Predictions of a model fitted to DFT for known or invented materials (not calculations)

Ca2Au2In (space group Cmmm) / ML-r2SCAN meta-GGA / unscreened plasma frequency: 5.29 eV
Sc2Fe2Ag2AuIn (space group P-4m2) / ML-r2SCAN meta-GGA / unscreened plasma frequency: 3.47 eV
Ti2V5Fe5 (space group P3m1, no. 156) / ML-r2SCAN meta-GGA / unscreened plasma frequency: 2.77 eV
Ca2Hf3Ge6Pt24Rh (space group C2/m, no. 12) / ML-r2SCAN meta-GGA / unscreened plasma frequency: 2.63 eV
SrAc5Se8 (space group I-4, no. 82) / ML-r2SCAN+rVV10 / unscreened plasma frequency: 1.69 eV
W3Os3Ir2 (space group Pmmm, no. 47) / ML-r2SCAN meta-GGA / unscreened plasma frequency: 5.91 eV
LaScIr2Ga2 (space group P-3m1, no. 164) / ML-r2SCAN meta-GGA / unscreened plasma frequency: 4.43 eV
TiTa8Nb2 (space group C2/m) / ML-r2SCAN meta-GGA / unscreened plasma frequency: 5.37 eV